Properties predicted by machine learning for materials that may not exist (not simulated directly):

Compound; Symmetry; Theory; K_0 [GPa]
In2TiMg9; Pmmm, no. 47; ML-r2SCAN; 46.3
Ga10Al3P6Se14S18; Pm, no. 6; ML-r²SCAN+rVV10; 24.7
V2Y2Si3O12; C2/c, no. 15; ML-r²SCAN+U; 153
NbPd2Ir; Pmmn; ML-r2SCAN; 251
Li3Al2B3S2O6; Pmm2; ML-r²SCAN+rVV10; 61
Ga4Ta3; R-3, no. 148; ML-r2SCAN; 166
IrZrNd; Pnma, no. 62; ML-r2SCAN; 101
MnRhPd6; C2/m; ML-r2SCAN; 178
Zn3Ag2O4; Pna2_1, no. 33; ML-r2SCAN; 116
Nb3Mg6Hf6Y2N19; Cmc2_1, no. 36; ML-r2SCAN; 187
ThScAs2Pb; P-3m1, no. 164; ML-r²SCAN+rVV10; 69
Zr15Cu10Ir3Rh2; Cmmm; ML-r2SCAN; 145
Li15Nb2V3S20; P-42m; ML-r²SCAN+rVV10; 18.0
Al3CaLiN4; P-1, no. 2; ML-r2SCAN; 146
Zr6CBr14; Cmce, no. 64; ML-r2SCAN; 18.7
Co5In4Sc6O25; Cm, no. 8; ML-r²SCAN+U; 183
Pd3AgF4; P2/m, no. 10; ML-r2SCAN; 72
CaMg3SiP4; P-1; ML-r2SCAN; 61
ZrTa5InSb5Mo5; P4mm, no. 99; ML-r²SCAN+rVV10; 108
Sc6PdIn2; P-62m; ML-r2SCAN; 73
Ac3La3Mn2O14; P21; ML-r²SCAN+U; 117
MoW17TaS35; P4bm, no. 100; ML-r²SCAN+rVV10; 64
Sn4RhBa; Cmcm, no. 63; ML-r²SCAN+rVV10; 63
ReB3Se; P6/mmm, no. 191; ML-r2SCAN; 74
MgGeN2; Cm, no. 8; ML-r2SCAN; 159
Y2TiCrFe2O9; P21/c; ML-r²SCAN+U; 195
Ge4SiO4TeSe5; P-4; ML-r2SCAN; 13.1
Mn3Ge; Pnma, no. 62; ML-r2SCAN; 78
Sc2CoSi2; C2/m; ML-r2SCAN; 123
Pd9Zr3K2As3P4; P2_1/m, no. 11; ML-r²SCAN+rVV10; 122
AlIrSr2As; P4/mmm, no. 123; ML-r2SCAN; 61
Al2Ta5N8; P-3m1; ML-r2SCAN; 294